Estimated by a model fitted to DFT

Crystal  Method  Remark  Work of separation (WoS) [J/m2]
CrB-type TaB (010)/orthorhombic GaO₂H (100)  ML-estimated r2SCAN+rVV10  this method failed a lab check: work of separation  2.51
R-3m RbDyO2(10-14) on I-42d AgGaTe2(101)  ML-estimated r2SCAN+rVV10  -  0.46
cubic ZrN (100)/hexagonal TaSi₂ (10-10)  ML-estimated r2SCAN+rVV10  -  2.74
Im-3m V(110) on Cmcm TiSi2(010)  ML-estimated r2SCAN+rVV10  -  5.12
Fm-3m Tl2PtCl6(100) on Fm-3m SrS(100)  ML-estimated r2SCAN+rVV10  -  0.32
trigonal Mg₃Nb₆O₁₁ (11-20)/cubic InP (110)  ML-estimated r2SCAN+rVV10  -  1.49
hexagonal PtSn (10-10)/hexagonal Ti₂AlC (0001)  ML-estimated r2SCAN+rVV10  -  3.4
orthorhombic IrGe (011)/hexagonal Ti (10-11)  ML-estimated r2SCAN+rVV10  -  4.5
cubic MgPd (111)/orthorhombic Nb₅B₆ (010)  ML-estimated r2SCAN+rVV10  -  3.58
cubic BaF₂ (111)/trigonal Se (10-10)  ML-estimated r2SCAN+rVV10  -  0.23
I4/mcm Ta2B(101) on P41212 TeO2(101)  ML-estimated r2SCAN+rVV10  this method failed a lab check: work of separation  4.1
cubic HfW₂ (111)/InSe (0001) [P6₃/mmc]  ML-estimated r2SCAN+rVV10  this method failed a lab check: work of separation  2.32